Q: What does ML-DFT (r2SCAN) give for the (211) face of trigermanium tetranitride [I$\bar{4}$3d]?
A: The VBM depth below vacuum is 5.49 eV.